1. Cs₂Li₂SeTe [P4mm, no. 99], Si-for-Li substitution (Si(Li)), in the growth that favours it most: ML-r²SCAN+rVV10 with HSE06 band edges (remark: further charges may be stable) formation energy with Fermi level in mid gap 1.62 eV
2. Bi₂HgO₅ [Pbca, no. 61], O vacancy defect (Vac(O)): ML-r²SCAN with HSE06 band edges (remark: further charges may be stable) transition level above valence band (+1/0) 1.17 eV